Surrogate-model predictions

Compound, Space group, Case, Theory, Remark, Result
cubic diamond (carbon), -, manganese-manganese pair (Mnᵢ–Mnᵢ), estimated HSE, shallow levels aren't counted, donor level (1+/0) above Ev 3.7 eV
monoclinic HfO2, P21/c, P on O's site next to interstitial F, ML-estimated HSE, shallow levels aren't counted, transition level (4+/2+) above Ev 2.13 eV
wurtzite GaN, P63mc, Cd on Ga's site next to interstitial Na, ML-estimated HSE, shallow levels aren't counted, donor level (1+/0) above Ev 0.04 eV
monoclinic zirconium dioxide, P2₁/c, hafnium-chromium pair (Hf_{Zr}–Crᵢ), ML-predicted HSE, shallow levels aren't counted, triple donor level (3+/2+) above Ev 1.94 eV
β-gallium(III) oxide, C2/m, phosphorus-vacancy pair (P_{O}–V_{Ga}), ML-predicted HSE, shallow levels aren't counted, transition level (0/2-) above Ev 3.21 eV
hexagonal La2O3, P-3m1, N on O's site next to interstitial Na, ML-HSE, shallow levels aren't counted, transition level (0/2-) above Ev 5.21 eV
MgO, Fm-3m, P on Mg's site next to interstitial N, ML-estimated HSE, shallow levels aren't counted, double acceptor level (1-/2-) above Ev 5.81 eV
rutile TiO2, P42/mnm, Mn on Ti's site next to interstitial Li, estimated HSE, shallow levels aren't counted, triple donor level (3+/2+) above Ev 0.32 eV